Surrogate-model predictions (not calculations):

## amorphous Ge41Si10Te38S11
an ML model of a learned potential results
density: 4.64 g cm⁻³